These calculated values have been blurred a little, so none is exact.

System: S in Rh at 850 K; functional: approximate DFT-r2SCAN; free energy of grain boundary segregation: about -1.7 eV.
For Fm-3m MgSe(100) on Ia-3 Sc2O3(110), the conduction band discontinuity ΔEc (positive if higher in MgSe) at the approximate r2SCAN+rVV10 with HSE06 band edges level of theory is about -0.86 eV.
The value we adopt for the approximate DFT-r2SCAN activation energy for diffusion of Va(Pt)-mediated Cr(Pt) diffusion in Pt (Fm3̄m, fcc) (remark: In r2SCAN the guest polarises the host, so that the supercell has 14 Bohr magnetons at the lowest form, and 8 at the saddle) is 1.8 eV.
If you need the E(dopant in In₀.₅Al₀.₅As) − E(dopant in InP) for Al- or In-site Fe at the In₀.₅Al₀.₅As-on-InP(001) interface (1.43×10¹⁴/cm²), approximate DFT-HSE06 gives 0.17 eV.
The approximate DFT-r2SCAN data give the free energy of grain boundary segregation for Ga solute in Ag at 900 K as about -0.1 eV.
For the metastable (2-/-) charge transition level below the CBM of a substitutional germanium impurity at the aluminum site in alpha-Al₂O₃, approximate DFT-HSE06 yields about 0.2 eV.
The approximate DFT-r2SCAN data give the segregation energy from bulk GaAs for interstitial Li at the GaAs/Ge(110) interface (1.46×10¹⁴/cm²) as about -0.08 eV.
